Estimates, from a fitted model

ML-estimated band gap [eV]
Cs2SnBr1.17Cl4.83 4.13
NF4NiPO4·F2O 2.89
RuSe1.92S0.08 0.91
zinc gallium sulfide Zn0.99Ga0.01S 3.65
Fe2GeF6O 4.07
Ti0.25O0.75 3.00
Rb4Cs9(SbS3)4 2.81
InP0.92As0.08 1.27
Ir0.67O0.16S1.84 1.26
Al2Na2Eu0.6Y1.4S3F8 3.27
potassium silver niobium oxide KAg2NbO4 2.85
ordered BeSn0.5Ge0.5P2 1.69
R-3c GaH3 5.36
CuGa0.56Cr0.44O2 2.92
LiAu3Te4Sn 0.47
Na5La2Bi3S10 1.43